None of the values below was calculated or measured; each is a machine-learned estimate of what the named method would yield. Some random noise has been added.

Within surrogate HSE06, the pair dissociation energy (energy needed to split the neutral pair into isolated neutral defects) for an extra Ru atom between lattice sites in the first coordination shell of P occupying one O site in monoclinic ZrO2 comes to 3.6 eV.
For a complex of a single Br atom replacing Sb and one B atom in an interstitial position at nearest-neighbour separation in zinc-blende GaSb, the binding energy (cost of moving the two defects far apart, all species neutral) at the surrogate HSE06 level of theory is 1.71 eV.
Density functional theory with surrogate HSE06 puts the neutral-pair binding energy for Hf0.5Zr0.5O2 in hafnia's polar orthorhombic form, with Hf and Zr in alternate (001) planes containing a vacancy on the Hf sublattice and one Bi atom in place of a host Zr atom as nearest neighbours at 3.4 eV.
Checked the surrogate HSE06 neutral binding energy (referenced to the two isolated neutral defects, positive if pairing is favoured) for an extra Mn atom on the monolayer as a nearest neighbour of an added Ti atom on top of the layer in monolayer WSe2 and got 3.19 eV.
Method: surrogate HSE06; property: pair binding energy (energy of the isolated neutral defects minus that of the neutral pair); structure: the nearest-neighbour configuration of Au at an interstitial site and N at an interstitial site in ZnTe; value: 1.2 eV.
Within the surrogate HSE06 approximation, the complex binding energy (sum of the two neutral formation energies minus that of the neutral pair) for a pair of adjacent defects in SnO2 comprising the Nb_i defect and C at a site normally held by O takes the value about 4.0 eV.
The short answer is that the surrogate HSE06 pair binding energy (energy of the isolated neutral defects minus that of the neutral pair) for bulk 2H-WS2 with the Nb_W substitutional defect sitting right next to the Ru_W substitutional defect is 0.8 eV.
With surrogate HSE06, the binding energy (separated minus paired, all defects neutral) for a single Na interstitial with substitutional P on the O site as its nearest neighbour in rock-salt MgO is about 5.3 eV.
The pairing energy (isolated neutral defects minus neutral pair, positive if bound) that surrogate HSE06 assigns to an extra Ru atom between lattice sites paired with the As_O substitutional defect at nearest-neighbour distance in SnO2 (P42/mnm) is 2.15 eV.
The surrogate HSE06 functional places the binding energy (separated minus paired, all defects neutral) for a defect pair in rhombohedral LaAlO3 with a vacancy on the Al sublattice next to the Mo-on-La substitution at 2.14 eV.
